# Approximate values from a learned model for materials that may not exist (not first-principles results)

## Fm-3m SnTe(100) on F-43m BN(110)
ML-r2SCAN+rVV10 with HSE06 band edges results
valence offset (film less substrate): 3.76 eV

## Mg₃Pd₄In in I4/mmm
ML-r2SCAN meta-GGA results
predicted band gap: 0.00 eV

## C7SeS32 in P-3m1
ML-r2SCAN meta-GGA results
predicted band gap: 1.44 eV

## Ru₄AuPd₄ in I4/mmm
ML-r2SCAN meta-GGA results
shear modulus: 90 GPa

## osmium (0001)/monolayer palladium diselenide contact
ML-r2SCAN+rVV10 results
unrelaxed work of separation: 3.63 J/m²

## Ba₃Ti₂O₇ in I4̄
ML-r2SCAN meta-GGA results
mean linear thermal expansion at 300 K: 11.9 ppm/K

## ruthenium diboride (110)/niobium (110) interface
ML-r2SCAN+rVV10 results
remark: this method failed a lab check
work of separation: 4.92 J/m²

## NbIn₁₂Cu₃ in P1̄
ML-r2SCAN+rVV10 results
remark: without LO-TO splitting
highest zone-center phonon: 222 cm⁻¹

## AgBi4F13 in I-4, Sr on Ag's site
ML-HSE06 hybrid DFT results
remark: further charges may be stable
transition level above valence band (+1/0): 4.54 eV

## BaZnBe₂(BiO₃)₂F₂ in P3̄
ML-HSE06 hybrid DFT results
remark: without LO-TO splitting
highest zone-center phonon: 919 cm⁻¹

## K2Cd(N3)4 in C2/m
ML-r2SCAN meta-GGA results
shear modulus: 8.4 GPa

## zinc monoarsenide (010) covered by antimony trisulfide (100)
ML-r2SCAN+rVV10 with HSE06 band edges results
valence offset (film less substrate): -1.18 eV

## La2AgAu6 in P-3m1, (11-22) surface
ML-r2SCAN meta-GGA results
surface energy: 0.87 J/m²

## Fm-3m Pd(100) on Pnnm FeSe2(001)
ML-r2SCAN+rVV10 with HSE06 band edges results
remark: this method failed a lab check
electron barrier: 1.14 eV

## ordered Zr₀.₁₂₅Ti₀.₈₇₅Ca in Fm3̄m, Ti/Zr site exchange, charge: 0
ML-r2SCAN meta-GGA results
energy to exchange two nearby atoms: 0.02 eV

## ruthenium diboride (210)/AgMg (110) interface
ML-r2SCAN+rVV10 results
remark: this method failed a lab check
work of separation: 2.51 J/m²